Machine-learning estimates, not calculations

| compound | functional | remark | work of separation (WoS) [J/m^2] |
|---|---|---|---|
| CaTi₂O₄(001) on a ZnP₂(001) substrate | ML-estimated r²SCAN+rVV10 | this method failed a lab check: work of separation | 0.92 |
| HoHg(110) on a Cu(110) substrate | ML-estimated r²SCAN+rVV10 | - | 2.94 |